crystal; space group; system; theory; remark; result
crystalline V3Pb/a-Al2O3 stack; -; -; ML-DFT (r2SCAN); "a learned potential made the glass; this method failed a lab check"; effective work function (EWF) 3.95 eV
Cr9MnB6; I4/m; -; ML-DFT (r2SCAN); -; shear modulus 204 GPa
Sn0.58Ga0.3Zn0.12O1.73 glass; -; -; ML-DFT (r2SCAN); a learned potential made the glass; static k value 13.9
amorphous Ni39Se45Te16; -; -; ML-r²SCAN+rVV10; a learned potential made the glass; density ρ 5.67 g cm⁻³
Si0.89Sr0.11O1.89 glass; -; -; ML-DFT (r2SCAN); a learned potential made the glass; predicted E_g (with band tails) 4.47 eV
amorphous Ge34As11Se49Te6; -; -; ML-r²SCAN with HSE06's shift; "a learned potential made the glass; this method failed a lab check"; predicted Tauc gap 1.14 eV
Cd2MnTe3; Imm2; (010) surface; ML-r²SCAN+rVV10; -; ionization potential 5.61 eV
amorphous Si11Ge11Te78; -; -; ML-r²SCAN+D3; a learned potential made the glass; energy of formation (E_form) 0.07 eV atom⁻¹
K(110) on a Ta2O5(110) substrate; -; -; ML-r²SCAN+rVV10; this method failed a lab check; work of interfacial separation per unit area 1.00 J/m²
orthorhombic AgCuS(110)/rhombohedral CdCl2(0001) heterojunction; -; -; ML-r²SCAN+rVV10 with HSE06 band edges; -; valence-band edge of AgCuS above that of CdCl2 4.17 eV
ZnGeN2; No. 33; C_N; an ML model of the study of a defect (r²SCAN+rVV10, against HSE06's band edges); further charges may be stable; E_form (mid-gap Fermi level, growth conditions favoring the defect) 2.48 eV
ML PtSe2/VS2 interface; -; -; ML-r²SCAN+rVV10 with HSE06 band edges; this method failed a lab check; electron Schottky barrier 1.23 eV